A fitted model's guesses for possibly hypothetical materials (not calculations):

compound & space group & system & method & remark & result \\
\hline
triclinic Hf₃TiO₈ & P-1 & vanadium replacing hafnium & ML-r2SCAN, against HSE06's band edges & - & ionization energy of the deepest defect level, measured from the nearer band edge 2.2 eV \\
orthorhombic La₄O₄S₃ & Amm2 & - & ML-r2SCAN & - & polaron binding energy for electrons 94 meV \\
glassy Si₅₆N₃₂O₁₂ (ρ = 2.572 g/cm³) & - & - & ML-r2SCAN+rVV10 & a learned potential made the glass; the potential biases the coordination & mean coordination number 3 \\
LuInF6 & Fm-3m & (210) surface & ML-r2SCAN & - & E − E_VBM of occupied surface states 2.0 eV \\
Zr3Sc2Ir3 & P63/mcm & - & ML-r2SCAN & - & elastic stiffness C13 112 GPa \\
tetragonal CaY₂CuSn₂Ru₅ & P4₂/mnm & - & ML-r2SCAN & - & unscreened Drude plasma energy 3.2 eV \\
orthorhombic Cd₃O₂F₅ & Immm & - & ML-r2SCAN+U & - & F_vib including zero-point energy at 298 K -4 meV per atom \\
SrCN2 & R-3m & Se on N's site, in the growth that favours it most & ML-r2SCAN with HSE06 band edges & further charges may be stable & defect formation energy ΔH_D,q (q = 0, E_F = E_V) 4.0 eV \\
InAlSb (In fraction 0.375)/GaAsSb (Sb fraction 0.875) heterojunction, (110) orientation, at the in-plane lattice constant of InAs & - & - & ML-HSE06 with spin–orbit coupling & - & estimated band gap E_g of the second layer 0.45 eV \\
monoclinic ZnSiO₃ & Cm & - & ML-r2SCAN shifted to the HSE06 gap & - & Abbe coefficient 64 \\
tetragonal Cs₃ClBr₂ & P4/nmm & - & ML-r2SCAN shifted to the HSE06 gap with spin–orbit coupling & - & Abbe coefficient 39 \\
P63/mmc AuSn(0001) on P42/mnm IrO2(110) & - & - & ML-r2SCAN+rVV10 & - & contact potential difference Φ(film) − Φ(substrate) -1.7 eV \\